Predictions of a model fitted to DFT for materials that may not exist (not simulated directly).

Compound & Symmetry & Theory & Average interband ε₂ between 800 and 2500 nm \\
\hline
monoclinic In₃SiSb₂ & Cm & ML-DFT-r2SCAN & 28.6 \\
tetragonal Pt₄Ag₆ThSr₆ & P4/nmm & ML-DFT-r2SCAN & 29.3 \\
tetragonal Al₄Ga₄CuAgP₄Pd₆ & P-4m2 & ML-DFT-r2SCAN & 27.7 \\
tetragonal PdRhCo₂N & P4/mmm & ML-DFT-r2SCAN & 42.0 \\